Estimates for ideal, clean interfaces

Compound & Theory & Remark & Work of separation [J/m²] \\
\hline
FeAl$_{3}$Si$_{2}$(001)/Ag$_{3}$PO$_{4}$(100) stack & ML-r2SCAN+rVV10 & this method failed a lab check: work of separation & 2.84 \\
Cr(100)/Ac$_{2}$O$_{3}$(01$\bar{1}$1) stack & ML-r2SCAN+rVV10 & this method failed a lab check: work of separation & 1.01 \\
SrAg$_{5}$(11$\bar{2}$1)/Pa(101) stack & ML-r2SCAN+rVV10 & - & 2.44 \\
NbSb$_{2}$(10$\bar{1}$)/Hf(10$\bar{1}$1) stack & ML-r2SCAN+rVV10 & - & 2.58 \\
LiAlSi(100)/CsBr(110) stack & ML-r2SCAN+rVV10 & - & 0.52 \\
TaNi$_{3}$(010)/BiSe$_{2}$(10$\bar{1}$) stack & ML-r2SCAN+rVV10 & this method failed a lab check: work of separation & 3.35 \\
AlGaAs$_{2}$(112) [zincblende (110)]/Ag$_{2}$O(110) stack & ML-r2SCAN+rVV10 & - & 1.56 \\
BaF$_{2}$(110)/RbN$_{3}$(001) stack & ML-r2SCAN+rVV10 & - & 0.48 \\
Zr$_{2}$InN(0001)/CuAu(101) stack & ML-r2SCAN+rVV10 & - & 3.83 \\
Mo$_{3}$Ge(100)/WB(001) stack & ML-r2SCAN+rVV10 & - & 4.04 \\
CuAu(101)/Pt(111) stack & ML-r2SCAN+rVV10 & - & 3.41 \\
Ni$_{3}$N(0001)/LaNi$_{2}$(111) stack & ML-r2SCAN+rVV10 & - & 3.69 \\
RuAl$_{2}$(111)/HoN(100) stack & ML-r2SCAN+rVV10 & - & 1.99 \\
CuScO$_{2}$(11$\bar{2}$0)/TlCl(110) stack & ML-r2SCAN+rVV10 & - & 0.97 \\
NdCd(100)/Au(111) stack & ML-r2SCAN+rVV10 & - & 3.14 \\
body-centered cubic W(100)/Ca$_{4}$Bi$_{2}$O(001) stack & ML-r2SCAN+rVV10 & this method failed a lab check: work of separation & 1.59 \\
cubic LaAlO$_{3}$(110)/InF$_{3}$(01$\bar{1}$2) stack & ML-r2SCAN+rVV10 & - & 2.13 \\
Na$_{2}$O(110)/CoAl(110) interface & ML-r2SCAN+rVV10 & this method failed a lab check: a work of adhesion's change between two substrates & 1.27 \\
Hf(0001)/BaMg$_{2}$Sb$_{2}$(0001) stack & ML-r2SCAN+rVV10 & this method failed a lab check: work of separation & 1.65 \\
Pd$_{7}$Se$_{2}$(10$\bar{1}$)/GeS(001) stack & ML-r2SCAN+rVV10 & this method failed a lab check: work of separation & 1.42 \\
P63/mmc LaSeF(0001) on P63/mmc Li3P(0001) & ML-r2SCAN+rVV10 & - & 1.16 \\
R-3m Ti8C5(0001) on P63mc GaN(10-10) & ML-r2SCAN+rVV10 & this method failed a lab check: work of separation & 4.05 \\
C2/m Y2Si2O7(110) on F-43m NbRuSb(110) & ML-r2SCAN+rVV10 & - & 1.33 \\
Fm-3m Ir(111) on Fm-3m PbTe(111) & ML-r2SCAN+rVV10 & this method failed a lab check: work of separation & 1.2 \\